# Predictions of a model fitted to DFT for possibly hypothetical materials (not simulated directly)

1. Gd2Ni2O5 (P2_1/m): ML-r2SCAN+U bulk modulus 143 GPa